{"compound": "MgZnSe2", "space_group": "P3m1", "system": "Ni on Zn's site", "method": "ML-r2SCAN+rVV10 with HSE06 band edges", "remark": "further charges may be stable", "trap level Et − Ev (+1/0) [eV]": 0.3}
{"compound": "CuNiO6RuTi(001) surface", "space_group": "I-4", "method": "ML-r2SCAN", "E_vac − E_VBM [eV]": 5.3}
{"compound": "AlNbO4 (aluminium niobate)", "space_group": "P2/c", "method": "ML-r2SCAN", "static dielectric constant": 22}
{"compound": "Bi in Rh at 500 K", "method": "ML-r2SCAN", "GB segregation free energy [eV]": -1.0}
{"compound": "junction between Al0.625Ga0.375As0.5Sb0.5 and In0.25Al0.75As0.75Sb0.25, coherently strained to (110)-oriented Hg0.4375Mg0.5625Se", "method": "ML-HSE06 with spin–orbit coupling", "remark": "this method failed a lab check", "VBM of Al0.625Ga0.375As0.5Sb0.5 relative to In0.25Al0.75As0.75Sb0.25 [eV]": 0.2}
{"compound": "RuTa2V3(20-25) surface", "space_group": "R-3m", "method": "ML-r2SCAN", "workfunction [eV]": 3.9}
{"compound": "IrO2(110)/single-layer BiOCl", "method": "ML-r2SCAN+rVV10", "unrelaxed W_sep [J m-2]": 0.8}
{"compound": "GeO8Ti3", "space_group": "C222", "system": "Co_Ti", "method": "ML-HSE06", "remark": "further charges may be stable", "trap level Et − Ev (+1/0) [eV]": 0.4}
{"compound": "junction between Al0.375Ga0.625As0.6875P0.3125 and GaAsSb (Sb fraction 0.1875), coherently strained to (001)-oriented GaAs", "method": "ML-HSE06 with spin–orbit coupling", "remark": "this method failed a lab check", "VBM of Al0.375Ga0.625As0.6875P0.3125 relative to GaAs0.8125Sb0.1875 [eV]": -0.6}
{"compound": "LiN4Ti4", "space_group": "I4/mmm", "method": "ML-r2SCAN", "enthalpy of formation [eV atom⁻¹]": -1.7}
{"compound": "Mn2O6Th(0001) surface", "space_group": "P-31m", "method": "ML-r2SCAN+U+rVV10", "E_vac − E_VBM [eV]": 5.5}
{"compound": "La2O9Si3", "space_group": "C2/m", "method": "ML-r2SCAN", "remark": "without LO-TO splitting", "highest optical phonon frequency at Γ [cm^-1]": 1041}
{"compound": "Gd4Ga6O15", "space_group": "Cm", "method": "ML-r2SCAN", "static dielectric constant": 17}
{"compound": "KO3 (potassium ozonide)", "space_group": "P2_1/c", "system": "(001) slab", "method": "ML-r2SCAN", "E_vac − E_VBM [eV]": 5.0}
{"compound": "Al2O5Sr2", "space_group": "P4/mmm", "method": "ML-r2SCAN", "remark": "without LO-TO splitting", "highest optical phonon frequency at Γ [cm^-1]": 822}
{"compound": "NbN contact to c-BN(110)", "method": "ML-r2SCAN", "energy per unit interface area [J m-2]": 2.7}
{"compound": "Sb (antimony)", "space_group": "R-3m", "system": "Cu at infinite dilution", "method": "ML-r2SCAN+rVV10", "solution energy referenced to the solute's elemental chemical potential [eV]": 1.1}
{"compound": "Ge6Hf2N13W3", "space_group": "P-1", "method": "ML-revTPSS", "estimated Eg [eV]": 0.0}
{"compound": "amorphous Ge25Si13Se32Te30", "method": "ML-r2SCAN+D3", "remark": "a learned potential made the glass", "estimated band gap excluding tail states [eV]": 1.3}
{"compound": "BeMgO3Zn", "space_group": "Pna2_1", "method": "ML-r2SCAN", "electron effective mass m* [m_e]": 0.4}
{"compound": "Ag5Al3Hf2Ni30", "space_group": "I4/mcm", "method": "ML-r2SCAN", "estimated Eg [eV]": 0.0}
{"compound": "amorphous Zr87W8Ta5", "method": "ML-r2SCAN", "remark": "a learned potential made the glass", "E_form [eV atom⁻¹]": 0.2}
{"compound": "SiAs (silicon arsenide)", "space_group": "Fm-3m", "system": "(110) slab", "method": "ML-r2SCAN", "surface energy σ [J m-2]": 0.5}
{"compound": "In11Mo12O48Y", "space_group": "Cmmm", "method": "ML-r2SCAN+U", "modulus of rigidity [GPa]": 88}